Values estimated by a neural network for materials that may not exist (not simulated directly)

ML-DFT-r2SCAN gives intermetallic K$_{2}$SrPd$_{2}$ (No. 127) a ρλ of 103 ×10⁻¹⁶ Ω m².
ML-DFT-r2SCAN predicts that monoclinic B4CuNb6 (#15) has a fraction of incident sunlight absorbed by an opaque specimen of 43.6 %.
ML-r²SCAN+rVV10 gives C$_{6}$H$_{8}$FN$_{3}$O$_{5}$ (No. 2) a density ρ of 1.76 g/cm^3.
ML-r²SCAN + spin-orbit coupling predicts that KBi2Br7 (P-1) has a valence-band spin-splitting strength α$_{v}$ of 0.0000 eV Å.